Estimates for ideal, clean interfaces

tetragonal Zr3Te(100)/tetragonal GeO2(100) interface by estimated r2SCAN+rVV10 (remark: this method failed a lab check: work of separation) -> W_sep 2.04 J m-2
tetragonal Co2B(110)/orthorhombic Y3Ge5(010) interface by estimated r2SCAN+rVV10 -> W_sep 3.32 J m-2
R-3c LaCuO3(11-20) on Pnma NdRhO3(100) by estimated r2SCAN+rVV10 (remark: this method failed a lab check: work of separation) -> W_sep 3.26 J m-2
D03 Fe3Al(110)/orthorhombic Ag2SO4(011) interface by estimated r2SCAN+rVV10 (remark: this method failed a lab check: work of separation) -> W_sep 1.84 J m-2
CsCl-type YbPd(111)/tetragonal LaOF(100) interface by estimated r2SCAN+rVV10 (remark: this method failed a lab check: work of separation) -> W_sep 1.56 J m-2
Pm-3m VIr3(100) on Fm-3m Ag(110) by estimated r2SCAN+rVV10 -> W_sep 3.24 J m-2
rhombohedral TiNb3O6(10-11)/cubic PrN(100) interface by estimated r2SCAN+rVV10 -> W_sep 1.11 J m-2
R-3m Bi(01-12) on Fm-3m Ir(100) by estimated r2SCAN+rVV10 -> W_sep 3.22 J m-2
cubic KNiF3(100)/orthorhombic BaTiO3(100) interface by estimated r2SCAN+rVV10 -> W_sep 2 J m-2
α2-Ti3Al(20-21)/fcc Ag(110) interface by estimated r2SCAN+rVV10 -> W_sep 2.73 J m-2
Pm-3m Ti3AlN(100) on Fm-3m Co(111) by estimated r2SCAN+rVV10 -> W_sep 3.96 J m-2
cubic YZn(100)/cubic TmAu(110) interface by estimated r2SCAN+rVV10 -> W_sep 2.31 J m-2
AgMg(110) bonded to Mo2B(101) (CuAl2 structure) by estimated r2SCAN+rVV10 (remark: this method has passed no lab check, and failed one on pairs that react) -> W_sep 2.79 J m-2
orthorhombic MgSiN2(010)/trirutile Bi2MgO6(101) interface by estimated r2SCAN+rVV10 -> W_sep 3.31 J m-2
Pm-3n Cr3Si(110) on F-43m SiC(110) by estimated r2SCAN+rVV10 (remark: this method failed a lab check: work of separation) -> W_sep 4.61 J m-2
hexagonal La(0001)/rhombohedral RbLaSe2(0001) interface by estimated r2SCAN+rVV10 (remark: this method failed a lab check: work of separation) -> W_sep 0.21 J m-2